Estimated by a model fitted to DFT

At the estimated r2SCAN+rVV10 level, InP (110)/ScNiSb (100) shows a work of interfacial separation of 1.4 J/m².

According to estimated r2SCAN+rVV10, P63/mmc Zn(0001) on P42/nmc HfO2(101) (remark: this method failed a lab check: work of separation) has a work of interfacial separation of 0.58 J/m².

According to estimated r2SCAN+rVV10, HfB12 (100)/YAg (100) has a work of interfacial separation of 4.17 J/m².

At the estimated r2SCAN+rVV10 level, Bi(0001) on Ta2O5(100) (B-type pentoxide structure) (remark: this method failed a lab check: a work of adhesion's change between two substrates) shows a work of separation (WoS) of 0.33 J/m².

At the estimated r2SCAN+rVV10 level, Pnnm FeSe2(101) on P63/mmc YCuO2(11-20) shows a work of interfacial separation of 0.77 J/m².

At the estimated r2SCAN+rVV10 level, TaSi2 (0001)/MnPt (101) shows a work of interfacial separation of 3.84 J/m².

According to estimated r2SCAN+rVV10, P63/mmc Ru(10-11) on P4/mmm CoPt(001) has a work of interfacial separation of 4.92 J/m².

According to estimated r2SCAN+rVV10, Pd4Se (110)/BaMg2Sb2 (10-11) (remark: this method failed a lab check: work of separation) has a work of interfacial separation of 2.08 J/m².

At the estimated r2SCAN+rVV10 level, TmIn3 (100)/V (100) shows a work of interfacial separation of 3.18 J/m².

According to estimated r2SCAN+rVV10, Pm-3m TmIn3(100) on Pm-3m YPt3(100) has a work of interfacial separation of 3.82 J/m².

According to estimated r2SCAN+rVV10, rhombohedral Ga2O3 (0001)/In2Ge2O7 (010) has a work of interfacial separation of 2.09 J/m².

According to estimated r2SCAN+rVV10, ThN (100)/Ni (100) has a work of interfacial separation of 3.1 J/m².

According to estimated r2SCAN+rVV10, Im-3m Na(100) on P63/mmc Ti(10-11) has a work of interfacial separation of 1.09 J/m².

At the estimated r2SCAN+rVV10 level, Hf3Te2 (001)/triclinic HfZrO4 (101) [baddeleyite (-101)] (remark: this method failed a lab check: work of separation) shows a work of interfacial separation of 0.37 J/m².

According to estimated r2SCAN+rVV10, Ccce AuSn4(110) on C2/c LuNbO4(110) (remark: this method failed a lab check: work of separation) has a work of interfacial separation of 0.7 J/m².

At the estimated r2SCAN+rVV10 level, Al (100)/RuAs2 (101) (remark: this method failed a lab check: work of separation) shows a work of interfacial separation of 2.32 J/m².

According to estimated r2SCAN+rVV10, TaRu (111)/CoGa (110) has a work of interfacial separation of 4.12 J/m².

According to estimated r2SCAN+rVV10, Fm-3m VN(100) on P63/mmc CuScO2(11-20) (remark: this method failed a lab check: work of separation) has a work of interfacial separation of 1.28 J/m².

At the estimated r2SCAN+rVV10 level, P63/mmc Co(0001) on Pm-3m RuAl(110) shows a work of interfacial separation of 4.12 J/m².

At the estimated r2SCAN+rVV10 level, Fd-3m LuRh2(100) on Fd-3m LaRu2(100) shows a work of interfacial separation of 4.33 J/m².

At the estimated r2SCAN+rVV10 level, MgCu2 (111)/Tb (10-11) shows a work of interfacial separation of 2.92 J/m².

At the estimated r2SCAN+rVV10 level, R-3c LaCuO3(11-20) on Fm-3m Ag(110) shows a work of interfacial separation of 1.54 J/m².

At the estimated r2SCAN+rVV10 level, BiNbO4 (010)/tetragonal BaTiO3 (210) shows a work of interfacial separation of 0.85 J/m².

According to estimated r2SCAN+rVV10, Ru (10-11)/Tm (10-10) has a work of interfacial separation of 4.37 J/m².